Machine-learning estimates for known or invented materials (not simulated directly).

## amorphous (Al2O3)0.587(SiO2)0.413
ML-r2SCAN meta-GGA results
remark: a learned potential made the glass
zero-frequency dielectric constant: 7.24

## amorphous Cu74Hf17Nb9 oxide
ML-r2SCAN meta-GGA results
remark: a learned potential made the glass
zero-frequency dielectric constant: 16.6

## amorphous Si49P27Al16Ge8 oxide
ML-r2SCAN meta-GGA results
remark: a learned potential made the glass
zero-frequency dielectric constant: 4.35

## amorphous Ge55Hf45 oxide
ML-r2SCAN meta-GGA results
remark: a learned potential made the glass
zero-frequency dielectric constant: 11.4

## amorphous Hf96O4 (at.%, ρ = 2.232 g/cm³)
ML-r2SCAN meta-GGA results
remark: a learned potential made the glass
zero-frequency dielectric constant: 16.5

## amorphous (SiO2)0.824(K2O)0.106(P2O5)0.053(Li2O)0.018
ML-r2SCAN meta-GGA results
remark: a learned potential made the glass
zero-frequency dielectric constant: 4.98

## amorphous Nb53Ta43Si4 oxide
ML-r2SCAN meta-GGA results
remark: a learned potential made the glass
zero-frequency dielectric constant: 20.4

## amorphous Ta37Hf36Cr15La12 oxide
ML-r2SCAN meta-GGA results
remark: a learned potential made the glass
zero-frequency dielectric constant: 18.5

## amorphous Si0.63B0.37O1.004N0.541
ML-r2SCAN meta-GGA results
remark: a learned potential made the glass
zero-frequency dielectric constant: 4.72

## amorphous (HfO2)0.58(TiO2)0.23(ZrO2)0.19
ML-r2SCAN meta-GGA results
remark: a learned potential made the glass
zero-frequency dielectric constant: 22.0

## amorphous B55N38O7 (at.%, ρ = 3.114 g/cm³)
ML-r2SCAN meta-GGA results
remark: a learned potential made the glass
zero-frequency dielectric constant: 9.6

## amorphous Sn57Ga12Te31
ML-r2SCAN meta-GGA results
remark: a learned potential made the glass
zero-frequency dielectric constant: 31.3